Neural-network predictions:

## ordered Na$_{6}$Sb$_{0.5}$P$_{0.5}$Pd in Imm2
ML-r2SCAN+rVV10 results
reflectance (650 nm): 43 %

## K3Sr3AlP4 in P63mc
ML-r2SCAN+rVV10 shifted to the HSE06 gap results
estimated onset above band gap: 0.24 eV